Surrogate-model predictions

| Compound | Functional | Remark | Result |
|---|---|---|---|
| film of copper (111) on magnesium antimonate (001) | ML-estimated r2SCAN+rVV10 | this method failed a lab check: work of separation | separation work 2.1 J/m^2 |
| film of dirhodium phosphide (100) on Si3Ge (110) [diamond structure (100)] | ML-estimated r2SCAN+rVV10 | this method failed a lab check: work of separation | separation work 4.3 J/m^2 |
| film of strontium hydride chloride (001) on Pb2OClF (010) | ML-estimated r2SCAN+rVV10 | - | separation work 0.3 J/m^2 |
| film of ZrRh3 (110) on lanthanum rhodate (100) | ML-estimated r2SCAN+rVV10 | this method failed a lab check: work of separation | separation work 3.3 J/m^2 |
| film of gold (100) on indium (101) | ML-estimated r2SCAN+rVV10 | - | separation work 2 J/m^2 |
| film of copper dialuminide (110) on yttrium dihydride (111) | ML-estimated r2SCAN+rVV10 | - | separation work 1.6 J/m^2 |
| film of palladium monosilicide (101) on aluminum phosphate (0001) | ML-estimated r2SCAN+rVV10 | this method failed a lab check: work of separation | separation work 1.1 J/m^2 |
| Pm-3m LuPd(111) on P42/nmc HfO2(001) | ML-estimated r2SCAN+rVV10 | this method failed a lab check: work of separation | separation work 1.7 J/m^2 |
| film of gallium selenide (0001) [P6_3/mmc] on Rb2CaH4 (001) | ML-estimated r2SCAN+rVV10 | - | separation work 0.2 J/m^2 |
| iron (110) on top of 4H-type silicon carbide (11−20) | ML-estimated r2SCAN+rVV10 | this method failed its lab check | ideal work of separation (W_sep) 3.7 J/m^2 |
| P63mc ZnO(10-10) on I4/mcm BaTe2(112) | ML-estimated r2SCAN+rVV10 | - | separation work 0.9 J/m^2 |
| film of cadmium tin arsenide (101) on NbRuSb (110) | ML-estimated r2SCAN+rVV10 | - | separation work 1.8 J/m^2 |
| film of FeNi3 (111) on NbRh3 (111) | ML-estimated r2SCAN+rVV10 | - | separation work 4.6 J/m^2 |
| film of hexagonal niobium nitride (10-11) on vanadium monoboride (010) | ML-estimated r2SCAN+rVV10 | - | separation work 4.3 J/m^2 |
| film of cubic tantalum nitride (100) on Pb2OClF (010) | ML-estimated r2SCAN+rVV10 | this method failed a lab check: work of separation | separation work 0.6 J/m^2 |
| nickel monoaluminide (110) on top of Ti-terminated Ti2AlC (0001) | ML-estimated r2SCAN+rVV10 | this method has passed no lab check, and failed one on pairs that react | ideal work of separation (W_sep) 4.2 J/m^2 |
| I-42d AgAlSe2(103) on F-43m InP(110) | ML-estimated r2SCAN+rVV10 | - | separation work 0.7 J/m^2 |
| film of zirconium pentatelluride (010) on thallium hexachloroplatinate (111) | ML-estimated r2SCAN+rVV10 | this method failed a lab check: work of separation | separation work 0.2 J/m^2 |
| film of α-W (110) on FeAl3Si2 (100) | ML-estimated r2SCAN+rVV10 | - | separation work 3.9 J/m^2 |
| film of pentamolybdenum trisilicide (101) on tantalum triselenide (001) | ML-estimated r2SCAN+rVV10 | - | separation work 1.9 J/m^2 |
| Fd-3m LiGa(111) on Ccce AuSn4(001) | ML-estimated r2SCAN+rVV10 | - | separation work 1.2 J/m^2 |
| film of CaTi2O4 (010) on lead (110) | ML-estimated r2SCAN+rVV10 | - | separation work 1.2 J/m^2 |
| film of platinum diarsenide (100) on zinc gallate (100) | ML-estimated r2SCAN+rVV10 | - | separation work 1.6 J/m^2 |
| Fm-3m TiC(100) on Fd-3m Ti2C(111) | ML-estimated r2SCAN+rVV10 | - | separation work 4.4 J/m^2 |